Surrogate-model predictions

{"formula": "germanium-I", "case": "complex of a Pt substitutional and interstitial F (Pt_Ge–F_i)", "xc": "estimated HSE06 hybrid DFT", "association energy for Pt_Ge⁰ + F_i⁺¹ -> (Pt_Ge–F_i)⁺¹ (isolated defects minus complex) [eV]": 0.53}
{"formula": "2H-molybdenum(IV) sulfide", "case": "complex of Be on the Mo site and Te on the S site (Be_Mo–Te_S)", "xc": "ML-predicted HSE06 hybrid DFT", "association energy for Be_Mo⁻¹ + Te_S⁰ -> (Be_Mo–Te_S)⁻¹ (isolated defects minus complex) [eV]": 0.86}
{"formula": "hafnium zirconate", "sg": "Pc", "case": "complex of P on the Hf site and a missing Zr atom (P_Hf–v_Zr), chemically ordered alloy", "xc": "ML-estimated HSE06 hybrid DFT", "association energy for P_Hf⁺¹ + v_Zr⁻⁴ -> (P_Hf–v_Zr)⁻³ (isolated defects minus complex) [eV]": 1.68}
{"formula": "2H-WSe2", "sg": "P63/mmc", "case": "Mn on W's site next to Ti on W's site", "xc": "surrogate HSE06 hybrid DFT", "association energy for Mn_W⁰ + Ti_W⁻¹ -> (Mn_W–Ti_W)⁻¹ (isolated defects minus complex) [eV]": 0.66}
{"formula": "monoclinic gallia", "case": "complex of Ti on the Ga site and interstitial K (Ti_Ga–K_i)", "xc": "ML-estimated HSE06 hybrid DFT", "association energy for Ti_Ga⁺¹ + K_i⁺¹ -> (Ti_Ga–K_i)⁺² (isolated defects minus complex) [eV]": -0.32}
{"formula": "ZB gallium(III) arsenide", "case": "complex of Be on the Ga site and interstitial Mn (Be_Ga–Mn_i)", "xc": "ML-estimated HSE06 hybrid DFT", "association energy for neutral pair from neutral constituents (isolated defects minus complex) [eV]": 1.43}
{"formula": "diamond cubic Si", "sg": "Fd-3m", "case": "interstitial Cu next to interstitial F", "xc": "ML-HSE06 hybrid DFT", "association energy for Cu_i⁺¹ + F_i⁻¹ -> (Cu_i–F_i)⁰ (isolated defects minus complex) [eV]": 0.86}
{"formula": "alpha-aluminium oxide", "sg": "R-3c", "case": "complex of Cd on the Al site and an O antisite on the Al site (Cd_Al–O_Al)", "xc": "ML-HSE06 hybrid DFT", "association energy for Cd_Al⁻¹ + O_Al⁻⁴ + e⁻ -> (Cd_Al–O_Al)⁻⁶ (isolated defects minus complex) [eV]": -0.15}
{"formula": "wurtzite GaN", "sg": "P63mc", "case": "Zr on Ga's site next to interstitial Ni", "xc": "ML-HSE06 hybrid DFT", "association energy for EF at midgap (isolated defects minus complex) [eV]": -0.1}
{"formula": "monoclinic HfO2", "sg": "P21/c", "case": "Cu on Hf's site next to a vacancy of Hf", "xc": "estimated HSE06 hybrid DFT", "association energy for Cu_Hf⁻² + v_Hf⁻¹ -> (Cu_Hf–v_Hf)⁻³ (isolated defects minus complex) [eV]": 1.01}
{"formula": "bixbyite indium sesquioxide", "case": "complex of Na on the In site and interstitial Cr (Na_In–Cr_i)", "xc": "estimated HSE06 hybrid DFT", "association energy for Na_In⁻¹ + Cr_i⁺³ -> (Na_In–Cr_i)⁺² (isolated defects minus complex) [eV]": 2.9}
{"formula": "zinc telluride", "sg": "F-43m", "case": "complex of interstitial F and interstitial H (F_i–H_i)", "xc": "ML-predicted HSE06 hybrid DFT", "association energy for F_i⁻¹ + H_i⁻¹ -> (F_i–H_i)⁻² (isolated defects minus complex) [eV]": -0.24}
{"formula": "wurtzite zinc(II) oxide", "case": "complex of N on the O site and Zr on the Zn site (N_O–Zr_Zn)", "xc": "estimated HSE06 hybrid DFT", "association energy for N_O⁰ + Zr_Zn⁺² -> (N_O–Zr_Zn)⁺² (isolated defects minus complex) [eV]": 0.13}
{"formula": "indium gallium zinc oxide", "sg": "P2/m", "case": "complex of Ge on the Zn site and Hf on the In site (Ge_Zn–Hf_In), chemically ordered alloy", "xc": "ML-estimated HSE06 hybrid DFT", "association energy for Ge_Zn⁺² + Hf_In⁺¹ -> (Ge_Zn–Hf_In)⁺³ (isolated defects minus complex) [eV]": -0.46}
{"formula": "zincblende SiGe", "sg": "F-43m", "case": "complex of Bi on the Ge site and P on the Si site (Bi_Ge–P_Si), chemically ordered alloy", "xc": "estimated HSE06 hybrid DFT", "association energy for Bi_Ge⁺¹ + P_Si⁺¹ -> (Bi_Ge–P_Si)⁺² (isolated defects minus complex) [eV]": -0.4}
{"formula": "rutile SnO2", "sg": "P42/mnm", "case": "interstitial Cr next to interstitial H", "xc": "ML-estimated HSE06 hybrid DFT", "association energy for Cr_i⁺³ + H_i⁺¹ -> (Cr_i–H_i)⁺⁴ (isolated defects minus complex) [eV]": -0.95}